Estimates for ideal, clean interfaces

formula  method  work of separation [J/m²]
P63/mmc BN(0001) on F-43m CuI(111)A  estimated r²SCAN+rVV10  0.25